Estimates for ideal, clean interfaces

crystal, theory, remark, work of separation [J/m²]
Ta₂Se₃(101̄) on top of Nb₂Se₃(101̄), estimated r²SCAN+rVV10, -, 0.69
NbSi₂(0001) on top of Ag₂BaSnSe₄(010), estimated r²SCAN+rVV10, this method failed a lab check: work of separation, 1.26
TiRu(110) on top of hexagonal NbN(101̄0), estimated r²SCAN+rVV10, -, 3.82
tetragonal MoO₂(001) on top of Si₃Ge(110) [diamond structure (100)], estimated r²SCAN+rVV10, this method failed a lab check: work of separation, 1.84
Mg(101̄1) on top of rock-salt NbN(100), estimated r²SCAN+rVV10, -, 1.78
Pbcn W2C(101) on Fm-3m TiC(100), estimated r²SCAN+rVV10, -, 4.17
Ni₃N(0001) on top of TiAl₃(001), estimated r²SCAN+rVV10, -, 4.53
Pt(001)/Ti-terminated Ti₅Si₃(0001) stack, estimated r²SCAN+rVV10, "this method has passed no lab check, and failed one on pairs that react", 5.86
Ta₂C(011̄1) on top of Sn(100), estimated r²SCAN+rVV10, -, 2.42
Au(110) on top of Ti₃Al(202̄1), estimated r²SCAN+rVV10, -, 3.78
ScSi(111) on top of ThP(100), estimated r²SCAN+rVV10, -, 1.58
Hf₃Ge₂(111) on top of MnPt(110), estimated r²SCAN+rVV10, -, 3.56
TiB₂(101̄2) on top of Hf₂S(0001), estimated r²SCAN+rVV10, -, 4.8
Fm-3m RbI(110) on I-4 Cu2ZnSnS4(100), estimated r²SCAN+rVV10, -, 0.31
HfPdSn(100) on top of La₂SiO₅(010), estimated r²SCAN+rVV10, -, 1.2
ScPt₃(110) on top of Cu₆Sn₅(001), estimated r²SCAN+rVV10, -, 3.39
SrS(100) on top of CdSnAs₂(100), estimated r²SCAN+rVV10, -, 0.28
Pd₇Se₄(100) on top of Ni₃Ge(100), estimated r²SCAN+rVV10, -, 3.37
ScRh₃(110) on top of RbNdS₂(101̄1), estimated r²SCAN+rVV10, this method failed a lab check: work of separation, 1.2
Ni(111)/MoSi₂(110) stack, estimated r²SCAN+rVV10, "this method has passed no lab check, and failed one on pairs that react", 4.37
Bi(0001) on top of Ge(111), estimated r²SCAN+rVV10, this method failed a lab check: work of separation, 0.86
CaCl₂(110) on top of LaScO₃(111), estimated r²SCAN+rVV10, -, 0.9
Bi₂Ru₂O₇(100) on top of Ba₂ZrS₄(001), estimated r²SCAN+rVV10, this method failed a lab check: work of separation, 1.2
ZrSi₂(001) on top of Ni(111), estimated r²SCAN+rVV10, -, 3.88